These calculated values have been blurred a little, so none is exact

At the approximate HSE06 level, Sr substituting for Hf with substitutional W on the Hf site as its nearest neighbour in HfZrO4 (Pc) (an ordered alloy) (remark: the host may rearrange around Sr_Hf–W_Hf(+2)) shows a +2/0 thermodynamic level (from VBM) of 0.92 eV.
According to approximate HSE06, Li substituting for Mg with substitutional N on the O site as its nearest neighbour in rock-salt MgO has a thermodynamic 0/-1 level above the valence band of 1.37 eV.
According to approximate HSE06, an extra, interstitial oxygen atom next to an oxygen atom at an interstitial site in hexagonal La2O3 (P-3m1) has a 0/-2 level, VBM-referenced of 1.74 eV.
According to approximate HSE06, a complex of Zr substituting for Hf and interstitial O in monoclinic HfO2 has a +2/0 ionization level above the VBM of 1.03 eV.
At the approximate HSE06 level, a single P atom replacing Se directly beside a vacancy left by a missing W atom in 2H-WSe2 (P63/mmc) (remark: P_Se–v_W can rearrange into a lower defect) shows a transition level for -1/-2 relative to the VBM of 0.64 eV.
At the approximate HSE06 level, La substituting for Sr next to one Al atom in place of a host Ti atom in antiferrodistortive SrTiO3 (remark: sensitive to the host's soft mode; the perfect host can distort, which the reference lacks) shows a transition level above valence band (+2/0) of 0.14 eV.
At the approximate HSE06 level, the nearest-neighbour configuration of one N atom in place of a host O atom and the N-on-O substitution in monoclinic ZrO2 shows a +1/-2 ionization level above the VBM of 2.9 eV.
According to approximate HSE06, the Al_Y-Ge_Y pair in cubic Y2O3 (remark: some electrons of Al_Y–Ge_Y(-3) may be the host's own; some electrons of Al_Y–Ge_Y(-5) may be the host's own; Al_Y–Ge_Y(-5) may not be converged) has a position of the -3/-5 level above the VBM of 5.49 eV.
At the approximate HSE06 level, an O_P substitution paired with a V_P vacancy in cubic GaP (remark: O_P–v_P(-1) can rearrange into a lower defect; the host may rearrange around O_P–v_P(-1); O_P–v_P(-2) can rearrange into a lower defect; O_P–v_P can rearrange into a lower defect) shows a -1/-2 level, VBM-referenced of 1.8 eV.
According to approximate HSE06, the As-on-B substitution in the first coordination shell of the B vacancy in cubic BAs has a thermodynamic 0/-1 level above the valence band of 1.1 eV.
According to approximate HSE06, a vacant Ga site adjacent to substitutional Zn on the Ga site in zinc-blende GaAs (remark: the host may rearrange around Zn_Ga–v_Ga(-1); Zn_Ga–v_Ga can rearrange into a lower defect) has a transition level above valence band (-1/-2) of 0.4 eV.
At the approximate HSE06 level, the first-neighbour pair formed by the O_N substitutional defect and a vacancy on the N sublattice in wurtzite AlN shows a -1/-2 thermodynamic level (from VBM) of 5.23 eV.
According to approximate HSE06, one In atom in place of a host Ga atom with C at a site normally held by N as its nearest neighbour in wurtzite GaN (P63mc) has a +3/0 thermodynamic level (from VBM) of 0.8 eV.
At the approximate HSE06 level, the nearest-neighbour pair of a vacancy on the O sublattice and F on the O sublattice in bixbyite In2O3 (Ia-3) shows a thermodynamic +2/+1 level above the valence band of 2.42 eV.
According to approximate HSE06, Y on Al's site next to a vacancy of O in sapphire (Al2O3) has a transition level above valence band (0/-1) of 6.72 eV.
At the approximate HSE06 level, N on O's site in InGaZnO4 (P2/m) (an ordered alloy) (remark: N_O(+5) may not be converged; N_O(+4) may not be converged) shows a (+5/+4) level measured from the valence band maximum of 0.14 eV.
At the approximate HSE06 level, S replacing a Si atom paired with an extra, interstitial F atom in diamond cubic Si (Fd-3m) shows a transition level for +1/0 relative to the VBM of 0.93 eV.
At the approximate HSE06 level, the 1NN complex of a single O atom replacing N with the V_B defect in bulk hexagonal BN shows a transition level above valence band (-1/-2) of 3.88 eV.
According to approximate HSE06, a single B atom replacing Si adjacent to the Si vacancy in zinc-blende SiGe (an ordered alloy) (remark: B_Si–v_Si(+1) can rearrange into a lower defect; B_Si–v_Si can rearrange into a lower defect) has a transition level above valence band (+1/0) of -0.18 eV.
According to approximate HSE06, the 1NN complex of an empty O lattice site with an empty O lattice site in alpha-quartz SiO2 has a transition level above valence band (0/-1) of 7.43 eV.
According to approximate HSE06, a vacant Ge site paired with the As-on-Ge substitution at nearest-neighbour distance in diamond-cubic Ge (Fd-3m) has a ε(-1/-2) − E_V of 0.01 eV.
According to approximate HSE06, the V_O-H_i complex in wurtzite ZnO (P63mc) (remark: the atom fills the vacancy) has a transition level above valence band (+3/+1) of 0.86 eV.
According to approximate HSE06, the first-neighbour pair formed by one Al atom in place of a host Ga atom and one N atom in place of a host O atom in β-Ga2O3 (C2/m) has a +1/0 ionization level above the VBM of 1.68 eV.
At the approximate HSE06 level, the nearest-neighbour configuration of Zn substituting for Cu and a vacancy left by a missing O atom in cuprite Cu2O shows a 0/-1 charge-state transition energy above the VBM of 1.77 eV.